Output of a DFT surrogate for possibly hypothetical materials (not first-principles results):

Task: estimate the ML-r²SCAN+rVV10 shifted to the HSE06 gap result for Sr2La2O5 (Cmcm).
Answer: birefringence at long wavelengths 0.04